Estimates for ideal, clean interfaces

KNiF₃(100) (Pm3̄m) on a BiVO₄(010) (C2/c) substrate by ML-estimated r2SCAN+rVV10 => work of separation W_sep 0.66 J/m2
Cu(001) deposited on FeB-structured TiSi(110) by ML-estimated r2SCAN+rVV10 (remark: this method has passed no lab check, and failed one on pairs that react) => work of separation W_sep 2.95 J/m2
P63/mmc Ta4AlC3(0001) on P6/mmm CoSn(10-10) by ML-estimated r2SCAN+rVV10 => work of separation W_sep 4.28 J/m2
NbIr₃(100) (Pm3̄m) on a BaMoO₃(100) (Pm3̄m) substrate by ML-estimated r2SCAN+rVV10 => work of separation W_sep 4.12 J/m2
W(100) (Pm3̄n) on a CaWO₄(001) (I4₁/a) substrate by ML-estimated r2SCAN+rVV10 (remark: this method failed a lab check: work of separation) => work of separation W_sep 2.09 J/m2
Pnma Cr3C(011) on Fm-3m LuS(100) by ML-estimated r2SCAN+rVV10 => work of separation W_sep 2.48 J/m2
I4mm Pb2ZrTiO6(110) [perovskite (100)] on I-42m Cu2ZnSiTe4(001) by ML-estimated r2SCAN+rVV10 => work of separation W_sep 0.92 J/m2
Fm-3m Rh2P(110) on Fm-3m Al(100) by ML-estimated r2SCAN+rVV10 => work of separation W_sep 3.3 J/m2
TaSe₃(001) (P2₁/m) on a GaN(101̄0) (P6₃mc) substrate by ML-estimated r2SCAN+rVV10 (remark: this method failed a lab check: work of separation) => work of separation W_sep 0.59 J/m2
TbHg(111) (Pm3̄m) on a Mg(101̄0) (P6₃/mmc) substrate by ML-estimated r2SCAN+rVV10 => work of separation W_sep 1.67 J/m2
P63/mmc Ti2GaC(0001) on P-3m1 CaZn2P2(0001) by ML-estimated r2SCAN+rVV10 (remark: this method failed a lab check: work of separation) => work of separation W_sep 2.9 J/m2
Cu₃TaTe₄(100) (P4̄3m) on an AlSb(100) (F4̄3m) substrate by ML-estimated r2SCAN+rVV10 => work of separation W_sep 0.9 J/m2
Ibam SiS2(100) on P-3m1 Pr2O2S(0001) by ML-estimated r2SCAN+rVV10 => work of separation W_sep 0.22 J/m2
Fm-3m CaO(100) on I4/mmm Ba4Sb2O(001) by ML-estimated r2SCAN+rVV10 => work of separation W_sep 0.49 J/m2
Hf₃Ge(110) (P4₂/n) on a WS₂(0001) (P6₃/mmc) substrate by ML-estimated r2SCAN+rVV10 (remark: this method failed a lab check: work of separation) => work of separation W_sep 2.32 J/m2
NbAs(101) (I4₁md) on a MgBe₂N₂(0001) (P3̄m1) substrate by ML-estimated r2SCAN+rVV10 (remark: this method failed a lab check: work of separation) => work of separation W_sep 0.55 J/m2